Predictions of a model fitted to DFT for real and hypothetical materials:

ML-r²SCAN with HSE06 band edges run on O4PY (space group I41/amd), As incorporated on the O sublattice (As_O), under the most favorable growth conditions for the defect (remark: further charges may be stable) finished: defect formation energy E^f for a mid-gap Fermi level = 4.41 eV
ML-HSE06 run on Al2Br6DyP (space group Ccce) (remark: 4f levels left out) finished: predicted band gap = 3.64 eV
ML-r²SCAN+rVV10 run on VB (010) on top of BaGeF6 (11-20) (remark: this method failed a lab check) finished: ideal work of separation (W_sep) = 1.05 J/m2
ML-r²SCAN+rVV10 with HSE06 band edges run on GeO2 (100) (rutile type)–Pd (001) interface finished: electron Schottky barrier = 0.01 eV
ML-r2SCAN run on CaS4SnZn (space group Fdd2) finished: ε_elec from r2SCAN = 5.21
an ML model of the study of adsorption in HSE06 (starting from r²SCAN's structures) run on Au7Co (space group Fm-3m), (110)-oriented surface finished: energy of sulfur adsorption with the Heyd–Scuseria–Ernzerhof (HSE06) functional = -0.71 eV
an ML model of a learned potential run on amorphous Si0.21As0.17Te0.23Se0.39 finished: mass density = 3.90 g/cc
ML-r²SCAN+rVV10 with HSE06 band edges run on Imm2 Cu2GeTe3(121) on P-421m AgYTe2(001) (remark: this method failed a lab check) finished: electron Schottky barrier = 0.82 eV